Values estimated by a neural network.

Formula & Symmetry & System & Theory & Result \\
\hline
Rb4MgSi3O12 & Im-3m & - & ML-HSE06 & estimated band gap 4.10 eV \\
CrTiVS4 & Cm & - & ML-r2SCAN & bulk modulus 81 GPa \\
VSn2 contact on AlP (001) & - & - & ML-r2SCAN & interface energy 0.98 J/m² \\
SrAgSbSe3 & P21/m & (10-1) surface, from the bulk band edges & ML-HSE06 & ionization energy 4.38 eV \\